Values estimated by a neural network (not first-principles results):

When orthorhombic ThCo in Pnma is calculated with ML-DFT-r2SCAN, the free-carrier plasma frequency is 3.54 eV. When amorphous Ti57Ge38Ta5 oxide is calculated with ML-r2SCAN+rVV10 (remark: a learned potential made the glass), the ρ is 4.15 g/cm3. When the rhombohedral AgScO2(11-20)/TiO2(100) (P42/mnm) heterojunction, coincidence cell 2 is calculated with ML-r2SCAN+rVV10 with HSE06 band edges, the VBO (film − the substrate) is 1.18 eV. When bilayer Nb3SBr7 is calculated with ML-r2SCAN+rVV10 (remark: this method failed a lab check), the work of separation W_sep is 0.248 J m⁻². We ran an ML model of the study of adsorption in HSE06 (starting from r2SCAN's structures) on the hexagonal ordered LiMg0.5Zn0.5 (24-61) surface in P-6 and found that its HSE06 adsorption energy of H is -0.45 eV. When S at the Cl position in monoclinic RbKPbSnBr2Cl4 in P21/m is calculated with an ML model of the study of a defect (r2SCAN+rVV10, against HSE06's band edges, with one trapped carrier's self-interaction removed) (remark: further charges may be stable), the defect formation energy at mid-gap under the most favorable growth conditions is 0.20 eV. When amorphous Si76Y24 oxynitride with 37% N is calculated with ML-DFT-HSE06 (remark: a learned potential made the glass), the predicted gap with tail states is 4.51 eV. We ran ML-DFT-r2SCAN on monoclinic Pr2W4C3P3 in C2/c and found that its free-carrier plasma frequency is 2.13 eV. When a-Si15.7Zn12.2Ca7.5P3.9O60.8 is calculated with ML-r2SCAN+rVV10 (remark: a learned potential made the glass), the elastic modulus is 69 GPa. When the tetragonal Ga16BiAs15 (112) surface in P-4m2 (from the bulk band edges) is calculated with ML-DFT-HSE06, the IP is 5.02 eV. When a neutral missing Pb atom in monoclinic Mo3P4Pb3C2O21 in C2/m (Pb-rich) is calculated with ML-r2SCAN+U, the energy of formation is 5.98 eV. When a-Si22.4La13.1O64.5 is calculated with an ML model of a learned potential, the ρ is 3.90 g/cm3. When triclinic Cs4NiTa2S8 in P-1 is calculated with ML-r2SCAN+rVV10, the hole mass is 11.4 mₑ. We ran ML-DFT-r2SCAN on the tetragonal La3Ni6Zn5 (101) surface in P4/mmm and found that its work function φ is 3.32 eV. When ScHf2F3 in P-3m1 is calculated with ML-PBEsol with spin–orbit coupling, the electron-phonon resistivity at 300 K is 89 μΩ cm. When LaAgTe2 in P-421m is calculated with ML-DFT-r2SCAN, the electronic part of the relative permittivity at the r²SCAN level is 9.3. When LaAlGe3 in R-3m is calculated with ML-DFT-r2SCAN, the average linear thermal expansivity at room temperature is 11.4 10⁻⁶/K. When tetragonal Sr2ScTiNi2O8 in I4/mmm is calculated with ML-r2SCAN+U, the predicted Eg is 0.00 eV. When Pmmn Cu3Al(100) on Fm-3m BaTe(100) is calculated with ML-r2SCAN+rVV10 (remark: this method failed a lab check), the W_sep is 0.84 J m⁻². We ran an ML model of a learned potential on non-crystalline Ga₀.₁₅As₀.₁₆S₀.₆₉ and found that its ρ is 2.83 g/cm3. We ran ML-DFT-r2SCAN on V at infinite dilution in cubic wolfram (W) in Pm-3n and found that its ΔH_sol (elemental solute reference) is -0.16 eV. We ran ML-DFT-r2SCAN on amorphous Fe83Mo13Nb4 (remark: a learned potential made the glass) and found that its formation energy per atom is 0.21 eV per atom. We ran ML-r2SCAN+rVV10 on monolayer SnS2 on Pb(100) and found that its rigid work of separation is 0.46 J m⁻². When a (10-10)-oriented surface of rhombohedral potassium antimony hexafluoride (KSbF6) in R-3 (from the bulk band edges) is calculated with ML-DFT-HSE06, the IP is 11.45 eV.